Estimates, from a fitted model

# ML-estimated atomic volume [Å³ per atom]
CaP$_2$N$_4$ is 11.57
CsBaTeO3H is 20.9
FeBaBO₄ is 13.35
B3CaFeS7 is 17.61
CuBaSb$_2$ is 28.6
Sr3HoB3O9 is 12.86
KSbO$_2$F$_2$ is 15.50
AgCdCl$_6$ is 25.5
Ag$_2$BiCsSe$_3$ is 29.1
CaGa$_3$Pd$_2$ (space group Cmcm) is 17.67
Er$_2$SnTi$_2$ is 22.7
Mn$_3$PdS$_{0.03}$N$_{0.97}$ is 12.58
Na3SmC3O9 (space group Ama2) is 12.22
Mn$_2$Ga$_4$Ag$_2$Te$_9$ is 29.8
Sr$_4$CuRe$_2$O$_{12}$ is 12.67
KVNiO$_4$ is 14.16
Li$_8$Ho$_7$Ge$_{10}$ is 18.76
AlCuRu$_2$O$_8$ is 10.31
CsC$_3$ is 24.5
Cs$_2$Ti$_2$As$_3$P$_6$F$_{26}$ is 17.12
KGe$_4$Cl$_3$O$_5$ is 19.86
SrZn$_{0.12}$Tl$_{3.88}$ is 29.1
YbCd8Co2 (space group Pbam) is 20.0
Br5C6H4Se4Ti2 is 20.7